According to ML-r2SCAN with HSE06 band edges, tellurium-site iron (FeTe) in Cs<sub>2</sub>SnTe<sub>4</sub> (C2/m) (in the growth that favours it most) (remark: further charges may be stable) has a defect formation enthalpy with the Fermi energy at midgap of 2.3 eV. At the ML-r2SCAN+rVV10 with HSE06 band edges level, Al on Cd's site in Cd3ZnTe4 (I-42m) (in the growth that favours it most) (remark: further charges may be stable) shows a defect formation enthalpy with the Fermi energy at midgap of 0.0 eV. At the ML-r2SCAN with HSE06 band edges level, a scandium interstitial (Sc<sub>i</sub>) in Mg<sub>6</sub>ScGa<sub>3</sub>N<sub>8</sub> (P-6c2) (in the growth that favours it most) (remark: further charges may be stable) shows a defect formation enthalpy with the Fermi energy at midgap of 3.9 eV. According to ML-r2SCAN+rVV10 with HSE06 band edges, Ge on P's site in Sr3In2P4 (Pnnm) (in the growth that favours it most) (remark: further charges may be stable) has a defect formation enthalpy with the Fermi energy at midgap of 0.9 eV. According to an ML model of the study of a defect (r2SCAN, against HSE06's band edges), a palladium interstitial (Pd<sub>i</sub>) in Ba<sub>2</sub>BeO<sub>3</sub> (C2/c) (remark: further charges may be stable) has an E<sub>form</sub> (mid-gap Fermi level, growth conditions favoring the defect) of 3.4 eV. According to ML-r2SCAN with HSE06 band edges, Pb on V's site in HfV2O7 (Pa-3) (in the growth that favours it most) (remark: further charges may be stable) has a defect formation enthalpy with the Fermi energy at midgap of 3.6 eV. According to ML-r2SCAN with HSE06 band edges, antimony on the bismuth site (SbBi) in bismuth antimonate (P2<sub>1</sub>/c) (in the growth that favours it most) (remark: further charges may be stable) has a defect formation enthalpy with the Fermi energy at midgap of 0.5 eV. At the ML-r2SCAN with HSE06 band edges level, Dy on Sr's site in Sr2YTaO6 (P21/c) (in the growth that favours it most) (remark: further charges may be stable) shows a defect formation enthalpy with the Fermi energy at midgap of -0.9 eV.